Estimated by a model fitted to DFT

Q: What does ML-estimated r2SCAN give for cobalt migration by the interstitial mechanism in SiC in P63mc (4H, charge 0)?
A: The activation energy for migration is 1.22 eV.

Task: estimate the ML-HSE06 result for the 1NN complex of substitutional Zn on the Ti site with a single Ti vacancy in anatase TiO2.
Answer: binding energy with the Fermi level at the host's own trapped hole's level 1.02 eV

Task: estimate the estimated HSE06 result for interstitial Li paired with Mg substituting for C at nearest-neighbour distance in diamond.
Answer: pair binding energy (Mg_C(-2) + Li_i(+1) → Mg_C–Li_i(-1)) 4.25 eV

Task: estimate the ML-estimated HSE06 result for Lu at a site normally held by Si next to a single S atom replacing O in α-quartz SiO2 in P3221.
Answer: binding energy (positive if they attract) (Lu_Si(+1) + S_O(+2) → Lu_Si–S_O(+3)) 4.42 eV

Task: estimate the ML-HSE06 result for substitutional Sc on the Zr sublattice paired with a Ni atom at an interstitial site in monoclinic ZrO2 in P21/c (remark: shallow levels aren't counted).
Answer: transition level above valence band (+1/0) 2.43 eV

Q: What does estimated HSE06 give for a Re_Mo substitution next to Ti substituting for Mo in bulk 2H-MoS2?
A: The binding energy at E_F = the conduction band's bottom is 0.41 eV.

Task: estimate the surrogate HSE06 result for aluminum replacing a germanium atom paired with a C_i interstitial in zinc-blende SiGe in F-43m (an ordered alloy) (remark: shallow levels aren't counted).
Answer: (0/-1) level measured from the valence band maximum 0.51 eV

Q: What does estimated HSE06 give for a Li_Ga substitution next to a nickel atom at an interstitial site in zinc-blende GaAs in F-43m (remark: shallow levels aren't counted)?
A: The charge transition level (-1/-2) below the conduction band minimum is 0.5 eV.